Mg3InN in Pm-3m | ML-r2SCAN+rVV10 | ΔH_f -0.5 eV per atom
rhombohedral ZnGeF4 in #166 | ML-r2SCAN meta-GGA | ΔH_f -2.3 eV per atom
orthorhombic Na2W6Se7S3 in #44 | ML-r2SCAN meta-GGA | ΔH_f -0.7 eV per atom
HfSnS4 in P321 | ML-r2SCAN+rVV10 | ΔH_f -1.1 eV per atom
monoclinic Be3Cr2Cu3GeO10 in #4 | ML-r2SCAN+rVV10 | ΔH_f -2.0 eV per atom
triclinic BiSbWO7 in #2 | ML-r2SCAN+rVV10 | ΔH_f -1.9 eV per atom
rhombohedral Ra2Mg3F10 in #155 | ML-r2SCAN+rVV10 | ΔH_f -3.9 eV per atom
rhombohedral Ba2Al2GeO3 in #155 | ML-r2SCAN+rVV10 | ΔH_f -2.4 eV per atom